Surrogate-model predictions

- Pm-3m LiTl(110) on P21/m V2O5(001): surrogate r2SCAN+rVV10 (remark: this method failed a lab check: work of separation) work of separation 2 J/m²
- Ga(010) on top of ReB2(10−10) (rhenium diboride structure): surrogate r2SCAN+rVV10 (remark: this method has passed no lab check, and failed one on pairs that react) work of separation 3.1 J/m²